Approximate values from a learned model for possibly hypothetical materials (not calculations):

When amorphous indium-selenium-sulfur (14 at.% In, 74 at.% Se and 12 at.% S) is calculated with ML-r2SCAN+rVV10 (remark: a learned potential made the glass), the average number of nearest neighbors per atom is 2.6. We ran ML-r2SCAN with HSE06 band edges on interstitial hydrogen in rhombohedral Ba3 Mo1 O6 [R-3] (remark: further charges may be stable) and found that its donor ionization energy (+/0) is 0.81 eV. We ran ML-DFT-r2SCAN on rhombohedral Cu8 In3 Sr1 [R3m] and found that its solar-weighted absorptance of an optically thick sample is 31.8 %. When tetragonal Ga7 Na1 Ta8 Te8 [P4/m] is calculated with ML-r2SCAN+rVV10, the reflectance at the dip is 39.1 %.